Machine-learning estimates, not calculations

ML-estimated r²SCAN+rVV10 gives a film of KErS₂(101̄4) on InF₃(0001) an interface separation energy of 0.76 J/m².
ML-estimated r²SCAN+rVV10 gives Pd(111) on Ta3N5(011) (pseudobrookite structure) (remark: this method failed its lab check) a work of interfacial separation per unit area of 1.83 J/m².
ML-estimated r²SCAN+rVV10 predicts that a film of La₂O₂Te(103) on MnSe(100) has an interface separation energy of 0.91 J/m².
ML-estimated r²SCAN+rVV10 gives a film of TaIr₃(100) on ZrTe₃(101̄) an interface separation energy of 2.93 J/m².
ML-estimated r²SCAN+rVV10 predicts that Ca(111) on Re-ended ReB2(0001) (rhenium diboride structure) (remark: this method has passed no lab check, and failed one on pairs that react) has a work of interfacial separation per unit area of 2.42 J/m².
ML-estimated r²SCAN+rVV10 predicts that P63/mmc Ru(10-10) on Pnma BiCuS2(001) (remark: this method failed a lab check: work of separation) has an interface separation energy of 2.33 J/m².
ML-estimated r²SCAN+rVV10 predicts that a film of CrB₄(001) on Nb₆C₅(111̄) has an interface separation energy of 3.88 J/m².
ML-estimated r²SCAN+rVV10 predicts that R-3c LaCuO3(11-20) on Cmcm TiSi2(021) has an interface separation energy of 3.33 J/m².
ML-estimated r²SCAN+rVV10 gives a film of In₄Sn₃O₁₂(100) on PrSF(001) an interface separation energy of 0.92 J/m².
ML-estimated r²SCAN+rVV10 gives a film of PrMg(100) on BaO₂(001) (remark: this method failed a lab check: work of separation) an interface separation energy of 6.42 J/m².
ML-estimated r²SCAN+rVV10 predicts that Fm-3m Pb(100) on F-43m BN(100) (remark: this method failed a lab check: work of separation) has an interface separation energy of 0.92 J/m².
ML-estimated r²SCAN+rVV10 predicts that a film of TiAl(001) on RbNdSe₂(101̄4) (remark: this method failed a lab check: work of separation) has an interface separation energy of 1.51 J/m².